The (112) facet of W5Si3-type Cr₅Si₃ was studied in ML-DFT (PBEsol), where its surface energy equals 2.61 J/m2.

Within ML-r2SCAN meta-GGA, BaCaTh₂Sb₄ [P3m1] is found to have an energy of formation of -1.19 eV/atom.

H and N on each other's sites in C10H22N2O [C2/c] (charge: 0) was studied in ML-r2SCAN meta-GGA, where its energy to exchange two nearby atoms equals 1.09 eV.

Within ML-r2SCAN with HSE06's shift, non-crystalline 35.1Ta₂O₅–56.8TeO₂–8.1SiO₂ (mol%) (remark: a learned potential made the glass; this method failed a lab check) is found to have a predicted Tauc gap of 4.05 eV.

The (111) facet of BaLa₂Ni₉H₆Rh [Fm3̄m] was studied in ML-r2SCAN meta-GGA, where its work function equals 2.95 eV.

a Fm3̄m LiCl(100)/Fd3̄m La₂Zr₂O₇(110) heterostructure was studied in ML-r2SCAN+rVV10 with HSE06 band edges, where its valence offset (film less substrate) equals -0.53 eV.

a film of Pm3̄m ZrRu(100) on P4₂/mnm TiO₂(110) was studied in ML-r2SCAN+rVV10 with HSE06 band edges (remark: this method failed a lab check), where its electron barrier equals 0.32 eV.

Within ML-r2SCAN+U+rVV10 and HSE06, FeLa4O4·2H2O [R-3] is found to have an electronic permittivity of 4.36.